Compound	Space group	Case	Theory	Remark	Result
a-Bi–Te–Ti–O (13.9 at.% Bi, 13.9 at.% Te, 7.8 at.% Ti and 64.3 at.% O)	-	-	ML-r2SCAN+rVV10	a learned potential made the glass	Young's modulus 51 GPa
Ac(CN₂)I	P2₁/m, monoclinic	-	ML-DFT-r2SCAN	-	shear modulus 24 GPa
amorphous Ni48In29Sn23 oxide	-	-	ML-r2SCAN+rVV10	a learned potential made the glass	Young's modulus 112 GPa
K0.5Na0.5Ta0.75Nb0.25O3/KNb0.75Sb0.25O3 on K0.5Ag0.5TaO3(001)	-	-	an ML model of a dielectric-dependent hybrid with spin–orbit coupling	this method failed a lab check	hole barrier from the first layer into the second 0.1 eV
MgAu(110) [Pm-3m] on thallium bismuth telluride (0001) [R-3m]	-	-	ML-r2SCAN+rVV10 with HSE06 band edges	this method failed a lab check	electron barrier -0.5 eV
tantalum carbide (100) [Fm-3m] on germanium telluride (11-20) [R3m]	-	-	ML-r2SCAN+rVV10 with HSE06 band edges	this method failed a lab check	electron barrier 0.5 eV
silver(100) [Fm-3m]/thallium iodide (010) [Cmcm] stack	-	-	ML-r2SCAN+rVV10	this method failed a lab check	work of separation 0.6 J/m²
K₃Mg₂AsO₆(131) slab	C2/m, monoclinic	-	ML-DFT-r2SCAN	-	surface energy 0.5 J/m²
antimony(0001)/titanium dioxide (101) (anatase structure)	-	-	ML-r2SCAN+rVV10	this method failed a lab check	work of separation 0.3 J/m²
ZrS₃ (zirconium trisulfide)	Cmcm, orthorhombic	substitutional N impurity at the S site (N_S), Δμ at the growth limit of lowest defect ΔHf	ML-r2SCAN+rVV10 with HSE06 band edges	further charges may be stable	formation energy with Fermi level in mid gap 2.5 eV
RbSc₅Se₈	P-3, trigonal	-	ML-DFT-r2SCAN	-	hole mass 0.6 m_e
LaMgCo₃B	P6/mmm, hexagonal	-	ML-r2SCAN+rVV10	-	shear modulus 49 GPa